ML-r2SCAN with hybrid band edges gives Si0.7Mn0.3O1.7/4H-SiC (remark: a learned potential made the glass; this method failed a lab check) a CBO (Si0.7Mn0.3O1.7 relative to 4H-SiC) of 1.68 eV. ML-r2SCAN with hybrid band edges gives Tb0.6In0.4O1.5/4H-SiC (remark: a learned potential made the glass; this method failed a lab check; 4f levels left out) a CBO (Tb0.6In0.4O1.5 relative to 4H-SiC) of -1.23 eV. ML-r2SCAN with hybrid band edges gives Ti0.7Si0.3O1.22N0.52/GaN (remark: a learned potential made the glass; this method failed a lab check) a CBO (Ti0.7Si0.3O1.22N0.52 relative to GaN) of 0.69 eV. ML-r2SCAN with hybrid band edges predicts that Zn0.9Hf0.1O1.33N0.15/Ge (remark: a learned potential made the glass; this method failed a lab check) has a CBO (Zn0.9Hf0.1O1.33N0.15 relative to Ge) of 0.54 eV.